Surrogate-model predictions for known or invented materials (not calculations).

We ran ML-r2SCAN meta-GGA on SrCaAuSb (C2, no. 5) and found that its effective hole mass is 0.321 mₑ. When K2LaBiTeAtCl7 (R3, no. 146) is calculated with ML-r2SCAN+rVV10, the effective hole mass is 4.2 mₑ. We ran ML-r2SCAN meta-GGA on PrCuSe2 (P21/c, no. 14) and found that its effective hole mass is 0.56 mₑ. We ran ML-r2SCAN+rVV10 on GaPSe3S (P1, no. 1) and found that its effective hole mass is 0.84 mₑ. We ran ML-r2SCAN meta-GGA on Cu7Si4AuO12 (P-1, no. 2) and found that its effective hole mass is 7.6 mₑ. We ran ML-r2SCAN+rVV10, without spin-orbit coupling, averaged at 300 K, over all directions on RbCeAuTe3 (Cmcm, no. 63) and found that its direction-averaged hole mass is 1.09 mₑ. We ran ML-r2SCAN meta-GGA on LaCu3Te3 (R-3, no. 148) and found that its effective hole mass is 0.42 mₑ. When LiBi2RuO6 (P21/c, no. 14) is calculated with ML-r2SCAN meta-GGA, the effective hole mass is 1.73 mₑ. When Rb2Nb6ScCl18 (R-3, no. 148) is calculated with ML-r2SCAN+U, the effective hole mass is 6.4 mₑ. We ran ML-r2SCAN meta-GGA on SrWN2 (P63/mmc, no. 194) and found that its effective hole mass is 0.34 mₑ. When Lu2SeS2 (R-3m, no. 166) is calculated with ML-r2SCAN+rVV10, the effective hole mass is 0.75 mₑ. We ran ML-r2SCAN+rVV10 on ordered NaBr0.75Cl0.25 (Pm-3m, no. 221) and found that its effective hole mass is 2.11 mₑ. When ScTiBi6F25 (C2/c, no. 15) is calculated with ML-r2SCAN meta-GGA, the effective hole mass is 6.2 mₑ. When InTaF6 (R-3m) is calculated with ML-r2SCAN meta-GGA, the effective hole mass is 1.74 mₑ. We ran ML-r2SCAN meta-GGA on Cs3BAsP (Cc, no. 9) and found that its effective hole mass is 2.58 mₑ. When NdAsO3 (P21/c, no. 14) is calculated with ML-r2SCAN+rVV10, averaged at 300 K, the direction-averaged hole mass is 2.30 mₑ.